Surrogate-model predictions for real and hypothetical materials (not first-principles results).

| crystal | space group | functional | remark | predicted band gap [eV] |
|---|---|---|---|---|
| rhombohedral CeLa5RuTl2 | R-3m, rhombohedral | ML-r2SCAN | - | 0.00 |
| Er5Ni2In | I4/mcm | ML-r2SCAN | 4f levels left out | 0.00 |
| tetragonal AuIn2Y | P4/mmm, tetragonal | ML-r2SCAN | - | 0.00 |
| monoclinic CaLaNi4Sr2Zn | C2/m, monoclinic | ML-r2SCAN | - | 0.00 |
| monoclinic Br4I2PaRbTl | C2/m, monoclinic | ML-r2SCAN+rVV10 | - | 1.19 |
| rhombohedral B8Co3Cr9Ta4 | R-3m, rhombohedral | ML-r2SCAN | - | 0.00 |
| rhombohedral BaMg3Zn3 | R-3m, rhombohedral | ML-r2SCAN | - | 0.00 |
| orthorhombic Ga2GeS4 | Pmmm, orthorhombic | ML-r2SCAN+D4 | - | 1.15 |